Compound & Space group & Method & Interband part of Im ε(ω) at a photon energy of 1 eV \\
\hline
ScMn$_{2}$AuC & Cmc2$_{1}$, #36 & ML-r2SCAN meta-GGA & 27.5 \\
IrGaGe & P4mm, #99 & ML-r2SCAN meta-GGA & 23.5 \\
Zr4CuAu & P4/mmm & ML-r2SCAN meta-GGA & 42.0 \\
SnBi$_{2}$Te$_{3}$ & I4/mmm, #139 & ML-r²SCAN+rVV10 & 51.6 \\
Sc$_{3}$TiV$_{3}$N$_{8}$ & P4/nmm, #129 & ML-r2SCAN meta-GGA & 10.6 \\
Sc2In & P4/mnc & ML-r2SCAN meta-GGA & 36.1 \\
Y6GeSi2Te3 & C2/m & ML-r²SCAN+rVV10 & 11.9 \\
BaSrZn$_{2}$Ge$_{2}$ & P4mm, #99 & ML-r2SCAN meta-GGA & 7.7 \\
CsNb$_{2}$V$_{3}$TeSe$_{3}$ & I4/mmm, #139 & ML-r²SCAN+rVV10 & 9.3 \\
Y$_{2}$SiS & I4$_{1}$/amd, #141 & ML-r2SCAN meta-GGA & 16.0 \\
RhPdAgIn & F$\bar{4}$3m, #216 & ML-r2SCAN meta-GGA & 27.7 \\
Mg$_{2}$PdIn$_{8}$ & P4/mmm, #123 & ML-r2SCAN meta-GGA & 72 \\